# ML estimates for known or invented materials (not first-principles results)

According to ML-DFT-r2SCAN, Hf5VC6 (space group C2/m) has a quasi-static Q_LSPR (−ε_1/ε_2) at 633 nm of 0.00.
At the ML-DFT-r2SCAN level, tetragonal RuIn4La3 (space group I4/mcm) shows a quasi-static Q_LSPR (−ε_1/ε_2) at 633 nm of 0.06.
According to ML-DFT-r2SCAN, NiGa2Sn (space group P21/m) has a quasi-static Q_LSPR (−ε_1/ε_2) at 633 nm of 0.39.
At the ML-DFT-r2SCAN level, orthorhombic PtSnNi3Sc6Ca3 (space group Pmm2) shows a quasi-static Q_LSPR (−ε_1/ε_2) at 633 nm of 0.09.
At the ML-DFT-r2SCAN level, monoclinic Rh4Y3La (space group Pm) shows a quasi-static Q_LSPR (−ε_1/ε_2) at 633 nm of 0.08.
At the ML-DFT-r2SCAN level, Ca2Rh2InAl3 (space group Cm) shows a quasi-static Q_LSPR (−ε_1/ε_2) at 633 nm of 0.63.
According to ML-DFT-r2SCAN, triclinic IrNiCuMg8 (space group P-1) has a quasi-static Q_LSPR (−ε_1/ε_2) at 633 nm of 0.55.
According to ML-DFT-r2SCAN, Ca2PdAu4Ge3 (space group I4mm) has a quasi-static Q_LSPR (−ε_1/ε_2) at 633 nm of 0.40.
According to ML-DFT-r2SCAN, tetragonal RhMg2Ge (space group P4/mmm) has a quasi-static Q_LSPR (−ε_1/ε_2) at 633 nm of 1.20.
According to ML-DFT-r2SCAN, K4TlZn3 (space group P4/mmm) has a quasi-static Q_LSPR (−ε_1/ε_2) at 633 nm of 0.92.
According to ML-DFT-r2SCAN, CaHf2Sc6Ti2NbN12 (space group C2/m) has a quasi-static Q_LSPR (−ε_1/ε_2) at 633 nm of 0.19.
At the ML-DFT-r2SCAN level, tetragonal NiGa7Mn24Sc4 (space group P4mm) shows a quasi-static Q_LSPR (−ε_1/ε_2) at 633 nm of 0.05.